## Ba2CuSn2BiP2(103) surface (No. 11)
ML-r²SCAN+rVV10 results
specific surface energy: 0.6 J/m2

## Pt6In5Bi(21-30) surface (No. 189)
ML-r²SCAN results
specific surface energy: 1.0 J/m2

## BePO2N (Cm), (010) surface
ML-r²SCAN results
specific surface energy: 1.5 J/m2

## Li2MgSnTe4(101) surface (No. 82)
ML-r²SCAN results
specific surface energy: 0.3 J/m2

## Ti2ScN (P21/m), (10-1) surface
ML-r²SCAN results
specific surface energy: 1.8 J/m2

## YInAl2O6(01-11) surface (No. 164)
ML-r²SCAN results
specific surface energy: 1.3 J/m2

## LiRhAl2(0001) surface (No. 166)
ML-r²SCAN results
specific surface energy: 1.0 J/m2

## Pt3AgGe2(001) surface (No. 119)
ML-r²SCAN results
specific surface energy: 1.0 J/m2

## LiSrCl3(110) surface (No. 63)
ML-r²SCAN+rVV10 results
specific surface energy: 0.4 J/m2

## CrZnAl2(100) surface (No. 123)
ML-r²SCAN results
specific surface energy: 1.5 J/m2

## CaZr3P4 (R-3m), (0001) surface
ML-r²SCAN+rVV10 results
specific surface energy: 1.7 J/m2

## ErScSeS2(101) surface (No. 62)
ML-r²SCAN+rVV10 results
specific surface energy: 0.9 J/m2

## Ag2BeSiS4(110) surface (No. 82)
ML-r²SCAN+rVV10 results
specific surface energy: 0.7 J/m2

## Ba2HoNbO6 (Fm-3m), (211) surface
ML-r²SCAN results
specific surface energy: 1.3 J/m2

## selenium(100) surface (No. 4)
ML-r²SCAN results
specific surface energy: 0.1 J/m2

## Mg5RhIr2(111) surface (No. 55)
ML-r²SCAN results
specific surface energy: 1.4 J/m2